Estimates, from a fitted model

For each compound: ML-estimated specific resistance [μΩ·cm]; ML-estimated volume per atom [Å³]; ML-estimated temperature of fusion [K]; ML-estimated highest zone-center phonon frequency [cm⁻¹]; ML-estimated compression modulus [GPa]
SrCoSn (space group Pnma) = 114, 24.9, 1286, 220, 44.3
V7Ca3B2 = 81, 16.98, 1479, 570, 94
InFeSbO = 517, 18.58, 1194, 460, 70
Al2Cr3B = 76, 11.64, 1671, 670, 168
Ni2GdGe (space group Fm-3m) = 92, 15.83, 1551, 240, 114
Pt3SnLa = 73, 19.93, 1724, 210, 132
BaAl3 = 56, 25.1, 1323, 320, 45.7
Na1.8Mo5.82V0.18Se6 = 145, 21.3, 1251, 340, 40.0
YSb3 (space group Pm-3m) = 47.5, 27.1, 1230, 160, 56
ErGePd2 = 97, 17.44, 1596, 210, 125
Sc6NiSe2 = 170, 20.1, 1678, 270, 80
Rh2Hf4O = 276, 16.60, 1985, 410, 186
IrAuTi = 56, 15.52, 1894, 230, 207
Rh4Ca3C13 = 78, 13.43, 1518, 1800, 107
Ca2Mg3Cu9As7 = 88, 16.79, 1269, 280, 77
Co0.2004Ni0.8016Ge0.974Al0.024 = 28.5, 13.34, 1130, 320, 149
Pt2FeSe4 = 245, 19.11, 1131, 240, 66
NiMg2Ce = 59, 21.9, 919, 280, 52
Al8Yb2Se = 38.4, 19.57, 1457, 330, 73
Nb0.94Mn0.06 = 27.2, 17.71, 2318, 240, 180
V5Te6 (space group Cmmm) = 442, 21.9, 1522, 240, 57
Au0.9Zr0.1 (space group Fm-3m) = 22.9, 17.20, 1328, 160, 153
PdVSi = 196, 13.98, 1674, 400, 176
Ti3Ge5Sr2 = 130, 20.8, 1637, 290, 73
P8Au11 = 45.0, 18.55, 919, 380, 89
HfZrTiNbC4 = 49.6, 11.81, 3277, 700, 238
MnTiGe = 155, 14.66, 1660, 320, 130
Pb13Ir4Ca3 = 96, 25.1, 990, 170, 64
V2GeSi = 64, 13.85, 1733, 470, 167
TlNi2C2 (space group I4/mmm) = 52, 13.27, 1227, 1000, 96
Ru4Sn13Ca3 = 175, 22.4, 1216, 240, 82
YSn2Te = 44.5, 27.6, 1288, 160, 56